Estimated by a model fitted to DFT

Within ML-r²SCAN+rVV10, the interface between Pt(111) and LiF(110) (remark: this method failed a lab check: a work of adhesion's change between two substrates) is found to have a work of separation W_sep of 0.62 J m⁻².

Within ML-r²SCAN+rVV10, tetragonal FeNi(001) on tetragonal Hf2Si(001) is found to have a work of separation W_sep of 3.56 J m⁻².

β-Ta2N(11-2-1) on hexagonal SrPd5(10-10) was studied in ML-r²SCAN+rVV10, where its work of separation W_sep equals 4.37 J m⁻².

fcc Pt(111) on rock-salt TbN(100) was studied in ML-r²SCAN+rVV10 (remark: this method failed a lab check: work of separation), where its work of separation W_sep equals 2.72 J m⁻².